Estimates, from a fitted model

Columns: ML-estimated elastic constant C12 [gigapascals]; ML-estimated atomic volume [Å³]; ML-estimated thermal conductivity [W/(m K)]; ML-estimated rigidity [GPa]
F (Fm-3m) is 3.54, 15.2, 2.83, 3.73
In₀.₈₅Sb₀.₁₅ is 33.7, 27, 22.2, 10.9
S0.02O0.98 is 6.4, 14.5, 2.07, 4.52
CTa₃ is 159, 14.7, 31.0, 115
Ge₁₃₆Na₂₄ is 35.5, 22, 10.7, 28.8
AgAl₃BaSe₆ is 23.9, 26, 0.55, 17.8
Hf2ZrC3 is 107, 12.9, 32.7, 183
TmP is 27.3, 22, 9.8, 66
SrZr₃ is 35.8, 28, 9.1, 24.2